Formula; Symmetry; Case; Method; Remark; Result
Ba₃Zn₂Si₄; C2/m, monoclinic; -; ML-DFT (r2SCAN); -; formation energy -0.49 eV per atom
melt-quenched amorphous Y₂O₃–SiO₂–Ta₂O₅ (43.4 mol% Y₂O₃, 45 mol% SiO₂, 11.6 mol% Ta₂O₅); -; -; ML-DFT (r2SCAN); a learned potential made the glass; energy of formation (E_form) -3.42 eV per atom
Hf₃Sn₇O₂₀; Cmmm, orthorhombic; O interstitial (Oᵢ), growth conditions most conducive to defect formation; ML-r²SCAN with HSE06 band edges; further charges may be stable; formation energy (EF = Eg/2) 3.27 eV
film of cubic VFeSb(110) on hexagonal CuScO₂(11-20); -; -; ML-r²SCAN+rVV10; this method failed a lab check; work of separation (WoS) 1.61 J m⁻²
Si₀.₇₅Ge₀.₂₅/Si₀.₅Ge₀.₅ heterojunction, (001) orientation, at the in-plane lattice constant of Si; -; -; ML-HSE06 with spin–orbit coupling; this method failed a lab check; conduction-band offset (second layer minus the first layer) 0.10 eV
cesium hexatantalate; I4/m, tetragonal; -; ML-hybrid DFT (HSE06); -; estimated electronic band gap 5.29 eV
ZnRu₃; P-6m2, hexagonal; -; ML-PBEsol with spin–orbit coupling; -; bulk resistivity at room temperature 15.1 μΩ-cm
Zn2HfO4; P4122; temperature: 300; ML-DFT (r2SCAN); -; r2SCAN-BTE orientationally averaged lattice thermal conductivity at 300 K in the isotopically pure limit 4.5 W/(m·K)
NiGa₃₅N₃₆; P3m1, trigonal; N vacancy (V_N); ML-DD-RSH-CAM; further charges may be stable; (-/0) CTL above the VBM 2.62 eV
β-Ga₂O₃(100) with a RhIn overlayer; -; -; ML-r²SCAN with HSE06 band edges; this method failed a lab check; electron barrier height 0.46 eV
melt-quenched amorphous HfO₂–Lu₂O₃–ZrO₂ (78.7 mol% HfO₂, 9.3 mol% Lu₂O₃, 12 mol% ZrO₂); -; -; ML-r²SCAN with HSE06's shift; "a learned potential made the glass; this method failed a lab check"; estimated optical band gap (Tauc) 5.39 eV
YIr₂O₄I; P4/mmm, tetragonal; F-on-O substitution (F_O); ML-hybrid DFT (HSE06); further charges may be stable; (0/+) CTL above the VBM 1.16 eV